Calculated results with some random noise added

{"compound": "GeO2", "space_group": "P3121", "system": "+3 state of Cl_O bound to a nearest-neighbour O vacancy, α-quartz", "method": "approximate r2SCAN", "remark": "The guest and the vacancy have formal charges of one sign, so they may repel, and be kept together only by the definition", "migration barrier (along [0 0 1]) [eV]": 2.85}
{"compound": "wurtzite GaN", "system": "Al substituting Ga and migrating via a Ga vacancy, q = -3", "method": "approximate r2SCAN", "diffusion barrier (within the (0 0 1) plane) [eV]": 2.06}